tetragonal intermetallic Ti₅Mn₃NbCo₇ [I4̄m2, #119]
functional: ML-DFT-r2SCAN
second-order elastic constant C11: 293 GPa

monoclinic intermetallic Bi₂GaSn [P2₁/m, #11]
functional: ML-DFT-r2SCAN
second-order elastic constant C11: 72 GPa

tetragonal titanium tantalum boride (Ti₄TaB₄) [I4/m, #87]
functional: ML-DFT-r2SCAN
second-order elastic constant C11: 419 GPa

triclinic CsRb₆BaCo₄F₁₈ [P1, #1]
functional: ML-r2SCAN+U
second-order elastic constant C11: 62 GPa

tetragonal lithium copper gold selenide (LiCu₄Au₃Se₈) [I4̄2d, #122]
functional: ML-DFT-r2SCAN
second-order elastic constant C11: 76 GPa

Ba4ScCrO6F2 [P4mm]
functional: ML-DFT-r2SCAN
second-order elastic constant C11: 174 GPa

orthorhombic intermetallic Y₂NiAu₃ [Pmm2, #25]
functional: ML-DFT-r2SCAN
second-order elastic constant C11: 122 GPa

monoclinic intermetallic Sr₂Pd₃Bi₂ [C2/m, #12]
functional: ML-DFT-r2SCAN
second-order elastic constant C11: 79 GPa

ThCr9SO6 [Cmmm]
functional: ML-r2SCAN+rVV10
second-order elastic constant C11: 229 GPa

cubic intermetallic YPd₄Au [F4̄3m, #216]
functional: ML-DFT-r2SCAN
second-order elastic constant C11: 215 GPa

tetragonal radium copper gold oxide (Ra₂CuAuO₄) [P4/mmm, #123]
functional: ML-DFT-r2SCAN
second-order elastic constant C11: 153 GPa

Nd28C2O41 [P-3]
functional: ML-DFT-r2SCAN
second-order elastic constant C11: 199 GPa

monoclinic Fe(OCN)₂ [C2/m, #12]
functional: ML-r2SCAN+rVV10
second-order elastic constant C11: 113 GPa

hexagonal hafnium rhodium antimonide (Hf₆RhSb₂) [P6̄2m, #189]
functional: ML-DFT-r2SCAN
second-order elastic constant C11: 234 GPa

orthorhombic intermetallic Ni₅Pt₆Ga [Cmmm, #65]
functional: ML-DFT-r2SCAN
second-order elastic constant C11: 335 GPa

cubic calcium palladium silicide (CaPd₄Si₁₂) [Im3̄, #204]
functional: ML-DFT-r2SCAN
second-order elastic constant C11: 147 GPa

GaOs3 [Pm-3m]
functional: ML-DFT-r2SCAN
second-order elastic constant C11: 434 GPa

orthorhombic nickel gallium boride (Ni₄GaB) [Pmc2₁, #26]
functional: ML-DFT-r2SCAN
second-order elastic constant C11: 323 GPa

orthorhombic molybdenum cobalt boride (MoCoB₂) [Pnma, #62]
functional: ML-DFT-r2SCAN
second-order elastic constant C11: 527 GPa

SmPtSi3 [I4mm]
functional: ML-DFT-r2SCAN
second-order elastic constant C11: 194 GPa

monoclinic lanthanum yttrium ruthenium oxide (LaYRuO₆) [C2/m, #12]
functional: ML-r2SCAN+U
second-order elastic constant C11: 209 GPa

cubic intermetallic La₄AgGa₁₂ [Im3̄m, #229]
functional: ML-DFT-r2SCAN
second-order elastic constant C11: 124 GPa

tetragonal lithium palladium fluoride (Li₂PdF₆) [P4₂/mnm, #136]
functional: ML-DFT-r2SCAN
second-order elastic constant C11: 76 GPa

orthorhombic molybdenum pentoxide [Pmmn, #59]
functional: ML-r2SCAN+U+rVV10
second-order elastic constant C11: 251 GPa